Q: What does ML-r2SCAN give for SrMn<sub>3</sub>Ga<sub>3</sub>HN (No. 12)?
A: The estimated band gap is 0.0 eV.

Task: estimate the ML-r2SCAN result for Mg<sub>17</sub>Sn<sub>17</sub>Sb<sub>2</sub>AsP<sub>31</sub> (No. 82) (temperature: 300).
Answer: mean lattice thermal conductivity with one isotope of each element at 300 K by the Boltzmann equation in r2SCAN 11 W/(m K)

Task: estimate the ML-r²SCAN+rVV10 result for melt-quenched amorphous Ge<sub>9</sub>Se<sub>80</sub>Zn<sub>11</sub> (remark: a learned potential made the glass).
Answer: formation energy -0.1 eV/atom

Task: estimate the ML-r2SCAN result for the Sm<sub>3</sub>Nb<sub>2</sub>Fe<sub>6</sub>Cu<sub>6</sub>Ge(1 1 0) surface (No. 111).
Answer: work function 3.5 eV

Task: estimate the ML-r2SCAN result for the (10-11) surface of Ca3Tl3ZnAu2 (R-3m).
Answer: work function 3.3 eV

Task: estimate the ML-r²SCAN+rVV10 with HSE06 band edges result for P42/nmc ZrO2(001) on P-1 CaGe2O5(10-1).
Answer: valence offset (film less substrate) -0.4 eV

Q: What does ML-r2SCAN give for the (112) surface of ThOsSi3 (I4mm)?
A: The surface energy is 1.6 J/m².

Q: What does an ML model of the study of adsorption in HSE06+D4 (starting from r²SCAN's structures) give for the Y<sub>4</sub>PbSb<sub>3</sub>(1 0 2) surface (No. 139)?
A: The adsorption energy of H by HSE06+D4 is 0.1 eV.

Task: estimate the ML-r2SCAN result for the CsRbCuF<sub>4</sub>(0 0 1) surface (No. 63).
Answer: surface energy 0.2 J/m²

Task: estimate the ML-r²SCAN+rVV10 result for V<sub>8</sub>N(100) (P4<sub>2</sub>/mnm) covered by Ni(100) (Fm-3m) (remark: this method failed a lab check).
Answer: work of separation 5.7 J/m²

Task: estimate the ML-HSE06 with spin–orbit coupling result for the interface of Ga<sub>0.625</sub>In<sub>0.375</sub>As with In<sub>0.9375</sub>Ga<sub>0.0625</sub>As<sub>0.1875</sub>P<sub>0.8125</sub>, coherently strained to (001)-oriented AlAs (remark: this method failed a lab check).
Answer: electron barrier from the first layer into the second 0.1 eV

Q: What does ML-HSE06 with spin–orbit coupling give for InAs/In0.125Al0.875As0.6875P0.3125 on In0.875Al0.125As(001) (remark: this method failed a lab check)?
A: The hole barrier from the first layer into the second is 0.3 eV.

Task: estimate the ML-r2SCAN result for Ra<sub>2</sub>FeC<sub>2</sub>O<sub>7</sub> (No. 113).
Answer: bulk modulus 70 GPa

Task: estimate the ML-r²SCAN+U and HSE06 result for ordered Mo<sub>1.5</sub>W<sub>0.5</sub>Se<sub>3</sub>OF<sub>4</sub> (No. 63).
Answer: static dielectric constant 8

Task: estimate the ML-PBEsol result for Mg<sub>2</sub>Sc<sub>7</sub>Ti<sub>2</sub>In<sub>3</sub>C<sub>3</sub>O<sub>2</sub> (No. 99).
Answer: formation energy -1.1 eV per atom

Q: What does ML-r²SCAN+rVV10 give for TlScS<sub>2</sub> (No. 166) (remark: without LO-TO splitting)?
A: The highest zone-center phonon frequency is 328 cm⁻¹.